Estimates for ideal, clean interfaces

compound	functional	remark	work of separation [J/m²]
film of TiN(001) on Sc₂Si₂O₇(110)	ML-r2SCAN+rVV10	this method failed a lab check: a work of adhesion's change between two substrates	0.9